Estimates, from a fitted model

Each compound, then its ML-estimated melting temperature [K]
KCl₀.₀₈Br₀.₉₂: 967
HfH₃Cl₇: 368
YbCo: 1186
CoF₅: 317
GdCo: 1307
Y₂Ge₃Rh₉: 1800
H₂HfS₃: 870
MnS₀.₉Te₀.₁ (Fm3̄m): 1629
Sr₅P₃H: 1554
Ru7N3: 1662
K₆Hg₃AsCI₁₃: 581
DyAs₃: 1366
Ca₄TbIn₂OF₁₅: 1390
Ta₆Si₇: 2324
Rb₂CoH₄: 649
HfBi: 1672
Nd₂₆Os₈Sn₉: 1434
Y5Er2: 1640
BaDy₂Al₂O₇: 2055
K2SeI6: 658
NdTm₃O₆: 2540
Cd₂S₃: 1065
Si₂Ir: 1769
CsN2: 688
K₃PS₃: 926
InAgV₂Se₆ (P3̄1c): 1063
TiK₂O₃: 1293
GaHg (Fm-3m): 323
CuI2: 649
O₆SeSm₂: 1816
In₂Ir₂O₇: 1699
Gd2.93La0.07Ga5O12: 2023